Predictions of a model fitted to DFT for real and hypothetical materials (not calculations)

Sc8Zn2Cd2Hg2Ir3 (R3m, rhombohedral) / ML-r2SCAN / luminous transmittance T_lum for a 10 nm thin film: 35.3 %
BaAg8Ir4 (I4/mmm, tetragonal) / ML-r2SCAN / luminous transmittance T_lum for a 10 nm thin film: 26.0 %
Ba4CaN (C2/m, monoclinic) / ML-r²SCAN+rVV10 / luminous transmittance T_lum for a 10 nm thin film: 56.7 %
CaNiGe (P4/mmm, tetragonal) / ML-r2SCAN / luminous transmittance T_lum for a 10 nm thin film: 40.3 %
Au3IrIn3 (P63/mmc) / ML-r2SCAN / luminous transmittance T_lum for a 10 nm thin film: 25.4 %
Zr6In16Ga8Ir3 (C2/c, monoclinic) / ML-r2SCAN / luminous transmittance T_lum for a 10 nm thin film: 15.8 %
Li4YScAgPt3 (Pmm2, orthorhombic) / ML-r2SCAN / luminous transmittance T_lum for a 10 nm thin film: 33.8 %
Zr10ZnRu12Pt (Imm2, orthorhombic) / ML-r2SCAN / luminous transmittance T_lum for a 10 nm thin film: 20.9 %
HfCuGa5 (P4/mmm, tetragonal) / ML-r2SCAN / luminous transmittance T_lum for a 10 nm thin film: 16.6 %
PtMo7 (Cmcm) / ML-r2SCAN / luminous transmittance T_lum for a 10 nm thin film: 12.4 %
Y2FePt9RhW2 (P4/mmm, tetragonal) / ML-r2SCAN / luminous transmittance T_lum for a 10 nm thin film: 14.7 %
Ba3InNi3Ag5 (Cmmm, orthorhombic) / ML-r2SCAN / luminous transmittance T_lum for a 10 nm thin film: 33.4 %